In0.25Ga0.75As0.6875Sb0.3125/In0.75Al0.25As0.9375P0.0625 on In0.375Al0.625As(001) by ML-HSE06+SOC (remark: this method failed a lab check) => barrier height for holes going from In0.25Ga0.75As0.6875Sb0.3125 to In0.75Al0.25As0.9375P0.0625 0.43 eV
In0.875Al0.125As0.0625P0.9375/InxAl1−xAs (x = 0.75) interface, coherently strained to (001)-oriented GaSb by ML-HSE06+SOC (remark: this method failed a lab check) => barrier height for holes going from In0.875Al0.125As0.0625P0.9375 to In0.75Al0.25As -0.17 eV
Hg0.6875Zn0.3125S0.375Te0.625/CdS0.4375Se0.1875Te0.375 on Zn0.125Cd0.875Se(001) by ML-HSE06+SOC (remark: this method failed a lab check) => barrier height for holes going from Hg0.6875Zn0.3125S0.375Te0.625 to CdS0.4375Se0.1875Te0.375 0.44 eV
InP0.8125Sb0.1875/InAs0.6875P0.3125 on InAs(001) by ML-HSE06+SOC (remark: this method failed a lab check) => barrier height for holes going from InP0.8125Sb0.1875 to InAs0.6875P0.3125 0.07 eV
InxGa1−xSb (x = 0.375)/AlSb interface, coherently strained to (110)-oriented GaSb by ML-HSE06+SOC (remark: this method failed a lab check) => barrier height for holes going from In0.375Ga0.625Sb to AlSb 0.58 eV
AlAs1−xSbx (x = 0.4375)/Al0.3125Ga0.6875As0.875P0.125 interface, coherently strained to (110)-oriented In0.375Ga0.625As by ML-HSE06+SOC (remark: this method failed a lab check) => barrier height for holes going from AlAs0.5625Sb0.4375 to Al0.3125Ga0.6875As0.875P0.125 0.11 eV
InAs/In0.3125Al0.375Ga0.3125As0.3125Sb0.6875 interface, coherently strained to (001)-oriented In0.4375Ga0.5625Sb by ML-HSE06+SOC (remark: this method failed a lab check) => barrier height for holes going from InAs to In0.3125Al0.375Ga0.3125As0.3125Sb0.6875 -0.24 eV
AlxGa1−xAs (x = 0.0625)/AlAs interface, coherently strained to (001)-oriented AlAs0.375P0.625 by ML-HSE06+SOC (remark: this method failed a lab check) => barrier height for holes going from Al0.0625Ga0.9375As to AlAs 0.57 eV